Machine-learning estimates for possibly hypothetical materials:

When TbSc$_{3}$O$_{6}$ [No. 205] is calculated with ML-r2SCAN, the bulk modulus is 176 GPa. We ran ML-r2SCAN+rVV10 on Mg3MnZnCu2Te8 [I-4m2] and found that its bulk modulus is 42.6 GPa. We ran ML-r2SCAN+rVV10 on BaSrPdGa [No. 160] and found that its bulk modulus is 20.1 GPa. We ran ML-r2SCAN on Ag2Cd5SnO8 [I4/mmm] and found that its bulk modulus is 132 GPa. We ran ML-r2SCAN on LiMg4GaF12 [Cmm2] and found that its bulk modulus is 94 GPa. When RbTlNbF$_{6}$ [No. 14] is calculated with ML-r2SCAN, the bulk modulus is 22.1 GPa. When Sc$_{4}$IrAu$_{3}$ [No. 123] is calculated with ML-r2SCAN, the bulk modulus is 128 GPa. We ran ML-r2SCAN on Sc$_{13}$Ni$_{4}$Ga$_{3}$ [No. 137] and found that its bulk modulus is 81 GPa. We ran ML-r2SCAN+U on Ba$_{2}$CuWO$_{6}$ [No. 36] and found that its bulk modulus is 103 GPa. When Sr2CaSb2 [Pnma] is calculated with ML-r2SCAN+rVV10, the bulk modulus is 31.1 GPa. We ran ML-PBEsol on LuSn$_{2}$ [No. 63] and found that its bulk modulus is 70 GPa. When H3Ga2VB6 [Cc] is calculated with ML-r2SCAN+U, the bulk modulus is 93 GPa. When ZnHf$_{4}$P$_{3}$ [No. 194] is calculated with ML-PBEsol, the bulk modulus is 139 GPa. When Ni6CaSn [P-6m2] is calculated with ML-r2SCAN, the bulk modulus is 142 GPa. We ran ML-r2SCAN on Ra$_{3}$SnO$_{4}$ [No. 31] and found that its bulk modulus is 45.3 GPa. When Th$_{2}$MgAl$_{9}$ [No. 191] is calculated with ML-r2SCAN+rVV10, the bulk modulus is 83 GPa.